A fitted model's guesses for materials that may not exist:

P-43m Cu3NbSe4(100) on Fd-3m Ge(110)
functional: ML-r2SCAN+rVV10
remark: this method failed a lab check
ideal work of separation (W_sep): 0.7 J m⁻²

BaGa2SiAs4 (#121), barium antisite on the gallium site, under the most favorable growth conditions for the defect
functional: ML-r2SCAN with HSE06 band edges
remark: further charges may be stable
defect formation energy at mid-gap: 2.6 eV

Al2SiO5 (#2), hydrogen in an interstitial position
functional: an ML model of the study of a defect (r2SCAN, against HSE06's band edges)
remark: further charges may be stable
ΔEf of the defect at midgap under optimal growth conditions for its formation: 1.9 eV

Hf2FeCa9 (#123)
functional: ML-r2SCAN
enthalpy of formation: 0.2 eV atom⁻¹